Estimated by a model fitted to DFT

Interstitial Cu next to interstitial K in alpha-quartz SiO2 (P3221) was studied in ML-predicted HSE06 hybrid DFT, where its binding energy (positive if they attract) (Cu_i(-1) + K_i(-1) → Cu_i–K_i(-2)) equals 0.01 eV. The (As(Si)–Mo(C)) defect complex in 4H-SiC was studied in ML-HSE06 hybrid DFT, where its binding energy (positive if they attract) (Fermi level at the valence band's top) equals -0.83 eV. Within surrogate HSE06 hybrid DFT, the (Be(Al)–Fe(Al)) defect complex in alpha-Al2O3 (R-3c) is found to have a binding energy (positive if they attract) (Be_Al(+1) + Fe_Al(+1) → Be_Al–Fe_Al(+2)) of 0.25 eV. Within ML-estimated HSE06 hybrid DFT, the (Nb(Hf)–Zr(Hf)) defect complex in polar orthorhombic HfO2 (Pca2_1) is found to have a binding energy (positive if they attract) (Nb_Hf(0) + Zr_Hf(0) → Nb_Hf–Zr_Hf(0)) of 0.03 eV. Within estimated HSE06 hybrid DFT, the (Mg(Zr)–Be(i)) defect complex in monoclinic ZrO2 (P2_1/c) is found to have a binding energy (positive if they attract) (Mg_Zr(-2) + Be_i(0) → Mg_Zr–Be_i(-2)) of 0.51 eV.